All results below come from a machine-learned surrogate that estimates what the named method would give; none is a calculation or measurement. Some random noise has been added.

What does ML-HSE06 give for the pairing energy (isolated neutral defects minus neutral pair, positive if bound) of a single Nb interstitial and the La_Sc substitutional defect in adjacent positions in the Sc2O3 lattice? 0.3 eV.
Within ML-HSE06, the pair stabilization energy (energy saved by combining two neutral defects into a neutral complex) for anatase TiO2 with a single Ni interstitial sitting right next to an extra Ag atom between lattice sites comes to -0.04 eV.
The segregation energy (best interface site versus semiconductor bulk, negative values favour pile-up) for the Na_i defect at the junction of amorphous Y0.6B0.4O1.5 and Si(001) (remark: an idealized interface; a learned potential made the glass), according to ML-r2SCAN, is -2.8 eV.
Entry for the P-on-O substitution next to a single Cl atom replacing O in rock-salt MgO: ML-HSE06 pair binding energy (energy of the isolated neutral defects minus that of the neutral pair) = 4.4 eV.
The value we adopt for the ML-r2SCAN dopant segregation energy (positive if the dopant prefers the semiconductor interior to every interface site) of the Ru/Ge(111) heterointerface hosting a single S interstitial (remark: an idealized interface) is about -2.7 eV.
According to ML-r2SCAN, the segregation energy (minimum dopant energy over interface sites minus its energy within the semiconductor) for interstitial Li sitting between the RhGa film and the Si(001) surface (remark: an idealized interface) equals -0.88 eV.
We report the ML-r2SCAN relaxed film-substrate work of separation for an interface holding B impurities at 8.2e14 cm⁻² between Cu(001) and ζ-Fe2N-type Mo2C(111) (remark: not checked against measurements) as 3.0 J/m².
If you need the neutral-pair binding energy for the first-neighbour pair formed by the Br_P substitutional defect and the Sb_P substitutional defect in GaP (F-43m), ML-HSE06 gives 0.5 eV.
For germanium containing Sr on the Ge sublattice and a single S interstitial as nearest neighbours, the neutral-pair binding energy at the ML-HSE06 level of theory is 1.8 eV.
For the binding energy (neutral pair relative to its separate neutral parts, positive if bound) of an extra Ru atom between lattice sites next to a single C interstitial in SiGe, ordered as zinc blende (the real alloy is random), ML-HSE06 yields about 1.39 eV.
ML-HSE06 interstitial trapping energy for Si (Fd-3m) containing Ni at an interstitial site attached to the dopant-decorated vacancy AlV (remark: all defects neutral): 2.99 eV.
ML-r2SCAN puts the solute segregation energy (energy with the dopant at its preferred interface site less that with it in the semiconductor) for an interface between amorphous La0.9Ga0.1O1.5 and SiGe(001) containing Al on the Si sublattice (remark: an idealized interface; a learned potential made the glass) at -0.5 eV.
Here the defect-pair binding energy (all species neutral, positive for attraction) for Fe occupying one Ge site directly beside an extra Cr atom between lattice sites in SiGe, ordered as zinc blende (the real alloy is random) is given by ML-HSE06 as 1.8 eV.
Using ML-r2SCAN+rVV10, we find that the relaxed work of separation for C40-type NbSi2(0001) covered first with O impurities at 6.3e14 cm⁻² and then with In(101) (remark: this method has passed no lab check, and failed one on pairs that react) is 0.9 J/m2.
